# A fitted model's guesses

## Rb3SnAs5Se10 (C2/m)
ML-HSE06 results
ε_inf: 7.9

## Hf2O6Zr (No. 10)
ML-r²SCANh results
ε_inf: 4.4

## PrPO4 (I41/amd)
ML-HSE06 results
ε_inf: 3.0

## NNbO7Rb4Sr2Zr (No. 1)
ML-r2SCAN results
high-frequency dielectric constant ε∞ (r2SCAN): 3.4

## MgO5Pd2 (No. 12)
ML-HSE06 results
ε_inf: 6.0

## Sr3WO6 (Pmmn)
ML-r2SCAN results
high-frequency dielectric constant ε∞ (r2SCAN): 3.8

## Al2N2O2Si (No. 91)
ML-r2SCAN results
ε_inf: 3.8

## AcHS (No. 194)
ML-HSE06 results
ε_inf: 5.5

## BiF6Sc (No. 166)
ML-HSE06 results
ε_inf: 2.4

## Cl16Fr9Mg2Rb3 (No. 121)
ML-r2SCAN results
high-frequency dielectric constant ε∞ (r2SCAN): 2.5

## Fe2H3KMo2O10 (No. 12)
ML-HSE06 results
ε_inf: 3.3

## La2MgTiO6 (P21/c)
ML-HSE06 results
ε_inf: 4.5

## C4MnO6 (No. 26)
ML-r²SCAN and HSE06 results
ε_inf: 2.5

## CsFeO6Ti2 (No. 71)
ML-HSE06 results
ε_inf: 3.9

## F6P2SiSn2 (No. 132)
ML-r²SCANh results
ε_inf: 4.0

## LiC5H3O2Cl4·2H2O (No. 1)
ML-HSE06 results
ε_inf: 2.5